Surrogate-model predictions

Task: estimate the surrogate r²SCAN+rVV10 result for magnesium (0001) (P6₃/mmc) covered by TiGa₃ (001) (I4/mmm).
Answer: work of interfacial separation 2.07 J m⁻²

Q: What does surrogate r²SCAN+rVV10 give for indium monotelluride (111) (Fm3̄m) covered by aluminum (111) (Fm3̄m)?
A: The work of interfacial separation is 0.93 J m⁻².

Task: estimate the surrogate r²SCAN+rVV10 result for YZn (100) (Pm3̄m) covered by Co₂AlSi₂ (011̄1) (P3̄m1).
Answer: work of interfacial separation 2.92 J m⁻²

Q: What does surrogate r²SCAN+rVV10 give for hafnium trisulfide (001) (P2₁/m) covered by molybdenum trioxide (100) (Pnma)?
A: The work of interfacial separation is 0.24 J m⁻².

Q: What does surrogate r²SCAN+rVV10 give for Pbcn W2C(101) on Ibam V6Si5(011)?
A: The work of interfacial separation is 4.67 J m⁻².

Task: estimate the surrogate r²SCAN+rVV10 result for iron(II) fluoride (001) (P4₂/mnm) covered by indium (001) (I4/mmm) (remark: this method failed a lab check: work of separation).
Answer: work of interfacial separation 0.8 J m⁻²

Task: estimate the surrogate r²SCAN+rVV10 result for Ti₃Ge (101) (I4̄) covered by molybdenum dioxide (101̄) (P2₁/c).
Answer: work of interfacial separation 3.52 J m⁻²

Task: estimate the surrogate r²SCAN+rVV10 result for CdZnTe₂ (100) (P4̄m2) [zincblende (110)] covered by LiPb (112̄0) (R3̄m) (remark: this method failed a lab check: work of separation).
Answer: work of interfacial separation 0.59 J m⁻²